Predictions of a model fitted to DFT for possibly hypothetical materials (not calculations):

[ML-r2SCAN+U] Ca1 O6 V4 in C2/c, monoclinic: electron effective mass m* = 4.4 m_0
[ML-r2SCAN+rVV10 with HSE06 band edges] Cu2 Hg1 Se1 Si1 Te3 in Cm, monoclinic, Nb atom occupying a Si lattice site, in the growth that favours it most (remark: further charges may be stable): defect formation enthalpy with the Fermi energy at midgap = 1.89 eV
[ML-DFT-r2SCAN] Gd2 O12 W3 in P213, cubic, (1 0 0) surface, from the bulk band edges: E_vac − E_VBM = 8.87 eV
[ML-r2SCAN with HSE06 band edges] Ca4 H2 Mg2 O7 in P21/c, monoclinic, Al atom occupying a Mg lattice site, in the growth that favours it most (remark: further charges may be stable): defect formation enthalpy with the Fermi energy at midgap = 0.73 eV
[ML-DFT-r2SCAN] HfNb/Al2O3 interface (remark: a learned potential made the glass; this method failed a lab check): metal gate effective work function = 3.71 eV
[ML-r2SCAN+rVV10] Mg3Te2S in Cc: compression modulus = 44.7 GPa
[ML-r2SCAN+rVV10 with HSE06 band edges] orthorhombic Sr2Ta2O7(010)/orthorhombic KO(110) heterostructure: VBM of Sr2Ta2O7 relative to KO = -2.55 eV
[ML-r2SCAN+rVV10 with HSE06 band edges] rhombohedral RbErS2(0001)/cubic SrF2(111) heterostructure (remark: 4f levels left out): VBM of RbErS2 relative to SrF2 = 6.83 eV
[ML-rev-vdW-DF2] AlGe2Se6 in C222, (001) surface: E_vac − EF = 5.74 eV
[ML-DFT-r2SCAN] Co3 Si1 Sn1 in Amm2, orthorhombic: compression modulus = 157 GPa
[ML-DFT-r2SCAN] RbBiTe2 in R-3m, (10-17) surface: surface energy = 0.24 J/m²
[ML-DFT-r2SCAN] glassy 63.8SiO2·29.8MgO·6.4Sc2O3 (remark: a learned potential made the glass): estimated band gap Eg including band-tail states = 4.35 eV
[an ML model of a learned potential] glassy Si13Te87: mass density = 5.24 g cm⁻³
[ML-DFT-r2SCAN] amorphous SiO2/HfO2 with a mixed-oxide dipole layer (75% Ba, 25% Ca) (remark: a learned potential made the glass; this method failed a lab check; the HfO2 is largely crystalline): Vth change = -1.278 V
[ML-r2SCAN+rVV10] Al1 Bi2 In1 in I-42d, tetragonal, (0 0 1) surface: surface energy = 0.61 J/m²
[ML-DFT-HSE06] K3YAs2O6 in P-3m1, N on O's site (remark: further charges may be stable): (0/1-) thermodynamic transition level above the valence band edge = 2.11 eV